Surrogate-model predictions

## argutite (GeO₂), Cᵢ–Y_Ge pair
ML-predicted hybrid DFT (HSE06) results
pairing energy (Y_Ge[1-] + Cᵢ[2+] → (Y_Ge–Cᵢ)[1+], positive if bound): 1.34 eV

## bixbyite In₂O₃, Fᵢ–Te_O pair
ML-hybrid DFT (HSE06) results
pairing energy (Te_O[0] + Fᵢ[1-] → (Te_O–Fᵢ)[1-], positive if bound): 0.42 eV

## monoclinic Ga₂O₃, Crᵢ–Hf_Ga pair
surrogate hybrid DFT (HSE06) results
pairing energy (neutral defects, positive if bound): 0.13 eV

## 4H-SiC, Zn_C–Ga_Si pair
ML-hybrid DFT (HSE06) results
remark: shallow levels aren't counted
(1+/0) level relative to the valence band maximum: 0.71 eV

## zinc-blende SiGe (F-43m), B on Si's site next to interstitial Cu, an ordered alloy
ML-estimated hybrid DFT (HSE06) results
pairing energy (Fermi energy at the valence band edge, positive if bound): 0.55 eV

## zinc-blende GaP, migration of the Hf interstitial, q = +1
estimated hybrid DFT (HSE06) results
migration barrier: 1.99 eV

## diamond cubic Si, defect pair of interstitial vanadium and Sn at a substitutional site
ML-predicted hybrid DFT (HSE06) results
remark: shallow levels aren't counted
(2+/1+) level relative to the valence band maximum: 0.4 eV

## 2H-MoS2 (P63/mmc), Be on Mo's site next to P on S's site
ML-estimated hybrid DFT (HSE06) results
remark: shallow levels aren't counted
(1-/2-) level relative to the valence band maximum: 1.04 eV